# ML estimates for known or invented materials (not simulated directly)

tetragonal BaNb4O6 (001)/cubic RbAu (110) Schottky contact by ML-r2SCAN+rVV10 with HSE06 band edges (remark: this method failed a lab check) => barrier height Φ_Bn -0.1 eV
Fm-3m CoSi2(110) on Fm-3m Li2O(111) by ML-r2SCAN+rVV10 with HSE06 band edges (remark: this method failed a lab check) => barrier height Φ_Bn 5.3 eV
hexagonal CuS (0001)/α-Ge3N4 (10-10) Schottky contact by ML-r2SCAN+rVV10 with HSE06 band edges (remark: this method failed a lab check) => barrier height Φ_Bn 2.2 eV
hexagonal Ru (0001)/hexagonal WS2 (0001) Schottky contact by ML-r2SCAN+rVV10 with HSE06 band edges (remark: this method failed a lab check) => barrier height Φ_Bn 0.6 eV
hexagonal LaGa2 (0001)/tetragonal HgCdTe2 (100) [zincblende (110)] Schottky contact by ML-r2SCAN+rVV10 with HSE06 band edges (remark: this method failed a lab check) => barrier height Φ_Bn -0.5 eV
Fm-3m LaTe(100) on Pm-3m Ca3SnO(110) by ML-r2SCAN+rVV10 with HSE06 band edges (remark: this method failed a lab check) => barrier height Φ_Bn 0.6 eV
fcc Rh (100)/monoclinic ScNbO4 (010) Schottky contact by ML-r2SCAN+rVV10 with HSE06 band edges (remark: this method failed a lab check) => barrier height Φ_Bn 1.4 eV
tetragonal NbAs (101)/emplectite BiCuS2 (001) Schottky contact by ML-r2SCAN+rVV10 with HSE06 band edges (remark: this method failed a lab check) => barrier height Φ_Bn 0.1 eV
TiSi2 (001) [Cmcm]/SiO2 (001) [P41212] Schottky contact by ML-r2SCAN+rVV10 with HSE06 band edges (remark: this method failed a lab check) => barrier height Φ_Bn 3.1 eV
bcc K (100)/orthorhombic Bi2O2S (110) Schottky contact, coincidence cell 3 by ML-r2SCAN+rVV10 with HSE06 band edges (remark: this method failed a lab check) => barrier height Φ_Bn -0.7 eV
Pm-3m TaIr3(111) on Pnma Sb2Se3(100) by ML-r2SCAN+rVV10 with HSE06 band edges (remark: this method failed a lab check) => barrier height Φ_Bn 0.8 eV
Pnma Nb2C(100) on P-31m K2ZrF6(10-10) by ML-r2SCAN+rVV10 with HSE06 band edges (remark: this method failed a lab check) => barrier height Φ_Bn 1.1 eV
Fm-3m Al(110) on Fd-3m Lu2Ti2O7(110) by ML-r2SCAN+rVV10 with HSE06 band edges (remark: this method failed a lab check) => barrier height Φ_Bn 0.4 eV
body-centered tetragonal In (110)/tetragonal MnO2 (100) Schottky contact by ML-r2SCAN+rVV10 with HSE06 band edges (remark: this method failed a lab check) => barrier height Φ_Bn 0.3 eV
Mn5Si3-type Y5Si3 (10-10)/Ca2PbO4 (001) [I4/mmm] Schottky contact by ML-r2SCAN+rVV10 with HSE06 band edges (remark: this method failed a lab check) => barrier height Φ_Bn -0.2 eV
cubic NiAl (111)/hexagonal MoSe2 (0001) Schottky contact by ML-r2SCAN+rVV10 with HSE06 band edges (remark: this method failed a lab check) => barrier height Φ_Bn 0.5 eV
fcc Au (111)/hexagonal K3Sb (10-10) Schottky contact by ML-r2SCAN+rVV10 with HSE06 band edges (remark: this method failed a lab check) => barrier height Φ_Bn 0.3 eV
P-31m Ta2N(0001) on R-3 ZnPtF6(11-20) by ML-r2SCAN+rVV10 with HSE06 band edges (remark: this method failed a lab check) => barrier height Φ_Bn 1.0 eV
tetragonal TiAl (101)/orthorhombic Sb2S3 (100) Schottky contact by ML-r2SCAN+rVV10 with HSE06 band edges (remark: this method failed a lab check) => barrier height Φ_Bn 0.7 eV
β-W (110)/orthorhombic KNbO3 (010) Schottky contact by ML-r2SCAN+rVV10 with HSE06 band edges (remark: this method failed a lab check) => barrier height Φ_Bn -0.1 eV
Fm-3m Al(110) on Fm-3m CaS(100), fit 2 by ML-r2SCAN+rVV10 with HSE06 band edges (remark: this method failed a lab check) => barrier height Φ_Bn 0.8 eV
Im-3m Mo(110) on P21/c Ag2SiS3(001) by ML-r2SCAN+rVV10 with HSE06 band edges (remark: this method failed a lab check) => barrier height Φ_Bn 0.9 eV
CsCl-type TmTl (110)/orthorhombic Ag2BaSnSe4 (001) Schottky contact, coincidence cell 4 by ML-r2SCAN+rVV10 with HSE06 band edges (remark: this method failed a lab check; 4f levels left out) => barrier height Φ_Bn 0.5 eV
Pmmn CuTe(001) on Fm-3m SrF2(111) by ML-r2SCAN+rVV10 with HSE06 band edges (remark: this method failed a lab check) => barrier height Φ_Bn 4.5 eV